Estimates for ideal, clean interfaces

ML-r2SCAN+rVV10 run on R-3m Sb(0001) on Fm-3m DyH2(111) finished: work of separation = 0.82 J/m²
ML-r2SCAN+rVV10 run on P63/mmc Ti(10-10) on I41/amd TiO2(101) (remark: this method failed a lab check: work of separation) finished: work of separation = 3.37 J/m²
ML-r2SCAN+rVV10 run on P63mc GaN(0001)A on P63/mmc MoTe2(0001) finished: work of separation = 0.54 J/m²
ML-r2SCAN+rVV10 run on HfMo2 (110)/Nb3Te (110) interface finished: work of separation = 6.45 J/m²
ML-r2SCAN+rVV10 run on Ge (110)/SnF4 (001) interface finished: work of separation = 0.47 J/m²
ML-r2SCAN+rVV10 run on PdAs2 (100)/CuAu3 (100) interface finished: work of separation = 2.08 J/m²
ML-r2SCAN+rVV10 run on OsAl2 (101)/HfS2 (0001) interface finished: work of separation = 0.74 J/m²
ML-r2SCAN+rVV10 run on Nd2O2S (0001)/Rb2PtCl6 (111) interface finished: work of separation = 0.64 J/m²
ML-r2SCAN+rVV10 run on α-W (111)/YbIn (111) interface finished: work of separation = 3.02 J/m²
ML-r2SCAN+rVV10 run on Cd (0001)/ScN (001) interface (remark: this method failed its lab check) finished: work of separation = 0.74 J/m²
ML-r2SCAN+rVV10 run on Ag (110)/PtTe2 (0001) interface finished: work of separation = 1.08 J/m²
ML-r2SCAN+rVV10 run on Pd4S (110)/SnO2 (101) interface (remark: this method failed a lab check: work of separation) finished: work of separation = 1.81 J/m²
ML-r2SCAN+rVV10 run on Ag3Sn (100)/InSe (0001) [P6_3/mmc] interface (remark: this method failed a lab check: work of separation) finished: work of separation = 0.4 J/m²
ML-r2SCAN+rVV10 run on Li3As (0001)/Se (10-10) interface finished: work of separation = 0.72 J/m²
ML-r2SCAN+rVV10 run on CuZn (110)/polar orthorhombic hafnia-type ZrO2 (100) interface (remark: this method failed a lab check: a work of adhesion's change between two substrates) finished: work of separation = 0.96 J/m²
ML-r2SCAN+rVV10 run on LaSn3 (111)/CeO2 (111) interface (remark: this method failed a lab check: work of separation) finished: work of separation = 1.17 J/m²
ML-r2SCAN+rVV10 run on Sr2Nb5O9 (001)/Ni3Sn4 (001) interface finished: work of separation = 1.24 J/m²
ML-r2SCAN+rVV10 run on Rh (111)/BaWO4 (101) interface (remark: this method failed a lab check: a work of adhesion's change between two substrates) finished: work of separation = 0.74 J/m²
ML-r2SCAN+rVV10 run on ScB12 (110)/V8N (110) interface finished: work of separation = 5.73 J/m²
ML-r2SCAN+rVV10 run on P63/mcm Y5Ge3(0001) on Im-3m Ta(111) finished: work of separation = 3.69 J/m²
ML-r2SCAN+rVV10 run on CaMg2As2 (10-11)/RbYS2 (10-14) interface finished: work of separation = 0.69 J/m²
ML-r2SCAN+rVV10 run on Nb4O5 (101)/NbC (100) interface finished: work of separation = 1.81 J/m²
ML-r2SCAN+rVV10 run on Fd-3m YRh2(110) on P63/mmc AlTi4N3(0001) finished: work of separation = 4.7 J/m²
ML-r2SCAN+rVV10 run on MnPt (110)/K3Sb (10-10) interface (remark: this method failed a lab check: work of separation) finished: work of separation = 1.06 J/m²
ML-r2SCAN+rVV10 run on Os (0001)/YOF (0001) interface (remark: this method failed a lab check: work of separation) finished: work of separation = 0.6 J/m²
ML-r2SCAN+rVV10 run on TiAl (101)/MoSi2 (110) interface (remark: this method has passed no lab check, and failed one on pairs that react) finished: work of separation = 3.54 J/m²
ML-r2SCAN+rVV10 run on Ce (111)/rutile-type SiO2 (100) interface (remark: this method failed a lab check: a work of adhesion's change between two substrates) finished: work of separation = 1.28 J/m²
ML-r2SCAN+rVV10 run on VB (010)/Li2S (110) interface (remark: this method failed a lab check: work of separation) finished: work of separation = 1.4 J/m²
ML-r2SCAN+rVV10 run on CuAu (101)/Ni (111) interface finished: work of separation = 3.32 J/m²
ML-r2SCAN+rVV10 run on TaAs (101)/Zn (0001) interface finished: work of separation = 1.71 J/m²
ML-r2SCAN+rVV10 run on SrSe (100)/BaF2 (111) interface finished: work of separation = 0.43 J/m²
ML-r2SCAN+rVV10 run on Hf (10-11)/CoGa (110) interface finished: work of separation = 3.91 J/m²